crystal; space group; method; result
orthorhombic tantalum silicide (Ta5Si); Amm2; ML-DFT (r2SCAN); bulk modulus 210 GPa
hexagonal BaPd3In2 intermetallic; P6/mmm; ML-DFT (r2SCAN); interband ε_2 at 2 eV 11.6